Predictions of a model fitted to DFT (not calculations).

1. Ga3AlCa2C2O4 (P-3m1), P_{O} center, growth conditions giving the lowest defect formation energy: ML-r²SCAN with HSE06 band edges (remark: further charges may be stable) E_form (EF at midgap) 3.5 eV
2. ZrSnO3 (Pnma), Sn on Zr's site, in the growth that favours it most: ML-r²SCAN+rVV10 with HSE06 band edges (remark: further charges may be stable) E_form (EF at midgap) 0.7 eV